Properties predicted by machine learning for real and hypothetical materials (not simulated directly):

Rh$_{2}$CaGa (space group P4/mmm, #123) was studied in ML-DFT (r2SCAN), where its stiffness coefficient c$_{33}$ equals 193 GPa.

Within ML-DFT (r2SCAN), Li$_{21}$Cr$_{6}$Mn$_{2}$Ge$_{16}$H$_{2}$F$_{17}$ (space group I4/mmm, #139) is found to have an absolute value of the spin polarization at E$_{F}$ of 2.0 %.

LaPd$_{2}$Si$_{2}$ (space group I4/mmm, #139) was studied in ML-DFT (r2SCAN), where its g(E$_{F}$) equals 0.481 per eV per atom.

Within ML-r²SCAN+rVV10 and r²SCAN, Ba2CeZnS5 (space group Cmc21) is found to have a hole Fröhlich coupling constant of 2.32.